Surrogate-model predictions

{"compound": "Pc Ag2ZnSiS4(010) on Fmmm Rb2P3(111)", "method": "ML-estimated r2SCAN+rVV10", "separation work [J/m²]": 0.52}